# Approximate values from a learned model for real and hypothetical materials

Compound & Space group & Case & Functional & Remark & Result \\
\hline
CsK$_4$Pr$_3$Bi$_4$P$_2$ & No. 38 & - & ML-r2SCAN+rVV10 & - & formation energy from the elements -0.86 eV/atom \\
BaHo$_2$NiO$_5$ & No. 71 & (100)-oriented surface, from the bulk band edges & ML-HSE06 & 4f levels left out & ionization energy 4.54 eV \\